Estimated by a model fitted to DFT

[ML-r²SCAN+rVV10] Cmce P(010) on Im-3 IrSb3(110): work of separation = 1.07 J/m²
[ML-r²SCAN+rVV10] Pm-3m ThRh3(100) on Pbam PbZrO3(001) (remark: this method failed a lab check: work of separation): work of separation = 2.46 J/m²
[ML-r²SCAN+rVV10] hexagonal close-packed Os(0001)/hexagonal Ta4AlC3(0001): work of separation = 5.9 J/m²
[ML-r²SCAN+rVV10] R-3c Ni3C(10-14) on Fm-3m Ar(110) (remark: this method failed a lab check: work of separation): work of separation = 0.21 J/m²
[ML-r²SCAN+rVV10] Pm-3m YB6(110) on P6/mmm VB2(10-11): work of separation = 2.64 J/m²
[ML-r²SCAN+rVV10] Fm-3m Fe3Al(110) on P4/nmm Bi2OS2(001) (remark: this method failed a lab check: work of separation): work of separation = 2.09 J/m²
[ML-r²SCAN+rVV10] B2 TbZn(100)/cubic LaRu2(100): work of separation = 3.47 J/m²
[ML-r²SCAN+rVV10] tetragonal NbAs(001)/tetragonal Sr3Ti2O7(001) (remark: this method failed a lab check: work of separation): work of separation = 1.62 J/m²
[ML-r²SCAN+rVV10] cubic ZnSe(110)/tetragonal InGaAs2(112) [zincblende (110)]: work of separation = 1.23 J/m²
[ML-r²SCAN+rVV10] tetragonal Sn(110)/t-ZrO2(101) (remark: this method failed a lab check: work of separation): work of separation = 0.55 J/m²
[ML-r²SCAN+rVV10] monoclinic ZrTe3(001)/monoclinic HgCdO2(11-1) (remark: this method failed a lab check: work of separation): work of separation = 0.44 J/m²
[ML-r²SCAN+rVV10] face-centered cubic Pt(110)/cubic MgAl2O4(100) (remark: this method failed a lab check: work of separation): work of separation = 1.74 J/m²
[ML-r²SCAN+rVV10] cubic Si(111)/cubic GaN(111)A: work of separation = 3.58 J/m²
[ML-r²SCAN+rVV10] P4/nmm ThOTe(001) on P-3m1 BaMg2Sb2(0001): work of separation = 0.42 J/m²
[ML-r²SCAN+rVV10] Cu3Au-type VIr3(111)/cubic Rb2S(111) (remark: this method failed a lab check: work of separation): work of separation = 0.8 J/m²
[ML-r²SCAN+rVV10] Pnma SrTa2O6(001) on F-43m AgI(110): work of separation = 0.35 J/m²